Estimates only: a machine-learned model predicted what each named method would give, and no value below is a calculation or measurement. Some random noise has been added.

The ML-predicted HSE06 result for the pairing energy (isolated neutral defects minus neutral pair, positive if bound) of a complex of the Zn interstitial and the Hf_Al substitutional defect at nearest-neighbour separation in α-Al2O3 is -0.3 eV.
The ML-predicted HSE06 data give the defect-pair binding energy (all species neutral, positive for attraction) for a single Zn interstitial and substitutional N on the Te site in adjacent positions in the ZnTe (F-43m) lattice as about 2.1 eV.
We report the ML-predicted HSE06 neutral-pair binding energy for Mo at an interstitial site paired with substitutional N on the O site at nearest-neighbour distance in rutile SnO2 as about 3.5 eV.
Result for a defect pair in zinc-blende AlAs with the Te-on-As substitution next to the Co_i defect, ML-predicted HSE06 level, association energy (energy released on pairing, with all species neutral): 0.7 eV.
Estimated neutral binding energy (referenced to the two isolated neutral defects, positive if pairing is favoured) for Cl at a site normally held by As in the first coordination shell of one H atom in an interstitial position in BAs (F-43m) (ML-predicted HSE06): 2.78 eV.
Property: binding energy; system: the defect formed when a vacant O site captures Co at an interstitial site in Hf0.5Zr0.5O2 in hafnia's polar orthorhombic form, with Hf and Zr in alternate (001) planes (remark: all defects neutral); ML-predicted HSE06 value: 1.3 eV.
For a system consisting of F at an interstitial site paired with the Bi-on-O substitution at nearest-neighbour distance in monoclinic ZrO2 (remark: all defects neutral), the ML-predicted HSE06 defect-pair binding energy is 2.25 eV.
The ML-predicted HSE06 value of the binding energy (energy released when two neutral defects form a neutral pair) for the Te_O substitutional defect and Na occupying one Si site side by side in α-quartz SiO2 is 7.5 eV.
We report the ML-predicted HSE06 binding energy (separated minus paired, all defects neutral) for a complex of one Cl atom in place of a host O atom and the Ni-on-Mg substitution at nearest-neighbour separation in MgO as about 2.1 eV.
The ML-predicted HSE06 result for the pair binding energy (neutral charge states, negative if unbound) of Au on the Si sublattice directly beside one Hf atom in place of a host Si atom in 3C-SiC is 0.2 eV.
The table lists the ML-predicted HSE06 neutral-pair binding energy (positive when the pair is more stable than its separate neutral parts) for Si at a site normally held by Ga and one Pd atom in an interstitial position on neighbouring sites in GaP as 0.74 eV.
For an interstitial B atom next to Co substituting for Ti in rutile TiO2, the ML-predicted HSE06 pair stabilization energy (energy saved by combining two neutral defects into a neutral complex) is about 3.9 eV.
When the 1NN complex of a single Ti atom replacing Mo with the Br_S substitutional defect in bulk 2H-MoS2 is treated with ML-predicted HSE06, the binding energy (drop in energy from two distant neutral defects to one neutral pair) is 1.4 eV.
The ML-predicted HSE06 prediction for the pairing energy (isolated neutral defects minus neutral pair, positive if bound) of an interstitial Zn atom and C on the O sublattice in adjacent positions in the bixbyite In2O3 lattice is 2.4 eV.
Within the ML-predicted HSE06 approximation, the pairwise binding energy for HfZrO4 containing F substituting for O and Co substituting for Hf as nearest neighbours (remark: all defects neutral) takes the value about 5.2 eV.
Question: For a defect pair in BAs with one Cl atom in an interstitial position next to the In_B substitutional defect, what is the pair dissociation energy (energy needed to split the neutral pair into isolated neutral defects) in ML-predicted HSE06? Answer: 1.07 eV.
For a system consisting of the nearest-neighbour configuration of the Cu interstitial and an interstitial Nb atom in cubic BN (remark: all defects neutral), the ML-predicted HSE06 pair binding energy is 1.99 eV.
Within ML-predicted HSE06, the neutral-pair binding energy (positive when the pair is more stable than its separate neutral parts) for the P_O substitutional defect and a vacant Sn site side by side in SnO (P4/nmm) comes to 1.14 eV.
